KZnGaF6 [P312, no. 149] by ML-r2SCAN => heat of formation -2.89 eV per atom
KAl2PSe2 [P-4m2, no. 115] by ML-r²SCANh => heat of formation -1.11 eV per atom
Pt2CuAl [P4/mmm, no. 123] by ML-r2SCAN => heat of formation -0.74 eV per atom
La2IrPdAg6 [P4/mmm, no. 123] by ML-r2SCAN => heat of formation -0.26 eV per atom